Machine-learning estimates (not simulated directly):

1. K4Dy3BiSe8 [R-3m]: ML-r2SCAN+rVV10 and r2SCAN polaronic binding energy of a conduction electron 47 meV
2. BiSbTe2Se [R3m]: ML-r2SCAN+rVV10 and r2SCAN polaronic binding energy of a conduction electron 5 meV
3. Cs2Be6Cd5Te4Se8 [P1]: ML-r2SCAN+rVV10 and r2SCAN polaronic binding energy of a conduction electron 22 meV
4. MgAl2Te4 [P-42m]: ML-r2SCAN+rVV10 and r2SCAN polaronic binding energy of a conduction electron 17 meV
5. Si2C3Se5S5 [C2/c]: ML-r2SCAN+rVV10 and r2SCAN polaronic binding energy of a conduction electron 31 meV
6. SrIn2ZrO6 [R3]: ML-r2SCAN polaronic binding energy of a conduction electron 107 meV
7. LiIrS2 [P-1]: ML-r2SCAN polaronic binding energy of a conduction electron 23 meV
8. CsNa2BO3 [Pmmn]: ML-r2SCAN polaronic binding energy of a conduction electron 142 meV
9. Sm9Y3Ga4Mo6N24 [P-1]: ML-r2SCAN polaronic binding energy of a conduction electron 71 meV
10. Mg2DySbO6 [Ibca]: ML-r2SCAN polaronic binding energy of a conduction electron 132 meV
11. RaAg2SnSe4 [I222]: ML-r2SCAN+rVV10 and r2SCAN polaronic binding energy of a conduction electron 14 meV
12. LaTiSbO6 [P312]: ML-r2SCAN polaronic binding energy of a conduction electron 219 meV
13. KAlP4O12 [C2/m]: ML-r2SCAN polaronic binding energy of a conduction electron 190 meV
14. CaLa2WO7 [P2_1/c]: ML-r2SCAN polaronic binding energy of a conduction electron 333 meV
15. zinc hexafluoroantimonate [P-1]: ML-r2SCAN+rVV10 and r2SCAN polaronic binding energy of a conduction electron 178 meV
16. palladium selenite [C2/m]: ML-r2SCAN+rVV10 and r2SCAN polaronic binding energy of a conduction electron 57 meV
17. yttrium orthovanadate [P2/c]: ML-r2SCAN polaronic binding energy of a conduction electron 282 meV
18. K3Ra2NaSn2Se8 [I222]: ML-r2SCAN+rVV10 and r2SCAN polaronic binding energy of a conduction electron 37 meV
19. GaAgPoSb6Te13 [P2]: ML-r2SCAN+rVV10 and r2SCAN polaronic binding energy of a conduction electron 6 meV
20. HgNa2FeO3 [Pmmn]: ML-r2SCAN polaronic binding energy of a conduction electron 82 meV
21. BaSb [P-62m]: ML-r2SCAN+rVV10 and r2SCAN polaronic binding energy of a conduction electron 10 meV
22. CaAgP [P6_3/mmc]: ML-r2SCAN+rVV10 and r2SCAN polaronic binding energy of a conduction electron 17 meV
23. Ca4TeSe2O [Imma]: ML-r2SCAN+rVV10 and r2SCAN polaronic binding energy of a conduction electron 54 meV
24. Ba3P3N7 [P2/c]: ML-r2SCAN polaronic binding energy of a conduction electron 172 meV